Compound	Symmetry	Case	Method	Remark	Result
NaAuCl6 (sodium gold chloride)	C2/m	-	ML-HSE	-	predicted Eg^dir (with SOC) 3.02 eV
nordenskiöldine (CaSn(BO3)2)	-	-	ML-r²SCAN	-	mean energy of the longitudinal polar phonons 67.3 meV
CuCo2S4	Fd-3m	-	ML-r²SCAN	-	elastic tensor component C12 89 GPa
Ce5YN6 (cerium yttrium nitride)	C2/m	-	ML-r²SCAN	-	hyperbolic bandwidth 0.000 eV
Pr4PS3Cl3	P63mc	-	ML-r²SCAN	-	largest piezoelectric shear constant d 10.5 pC/N
Ra2Ca5F14 (radium calcium fluoride)	C2/c	neutral missing radium atom, under radium-rich conditions	ML-r²SCAN	-	formation energy before relaxation 14.8 eV
NiHfGe2O7	P1	scandium at the hafnium position, optimal growth conditions for forming the defect	ML-r2SCAN with HSE06 band edges	further charges may be stable	formation energy at the VBM for charge state +1 1.38 eV
LuTaO4 (lutetium tantalum oxide)	I41/a	-	ML-r2SCAN with spin–orbit coupling	-	spin splitting ΔEVB 0.00 meV
intermetallic Ta8GaNi3Rh2	R-3m	-	ML-r²SCAN	-	reflectance at 650 nm 58.9 %
LaNdGa2O6	P21/m	-	ML-r²SCAN	-	cohesive energy Ec 6.00 eV atom⁻¹
Ca4RhAu	P4/mmm	-	ML-r²SCAN	-	electronic density of states at the Fermi level N(EF) 0.263 per eV per atom
Y3RhSi2	Pnma	-	ML-r²SCAN	-	electronic density of states at the Fermi level N(EF) 0.464 per eV per atom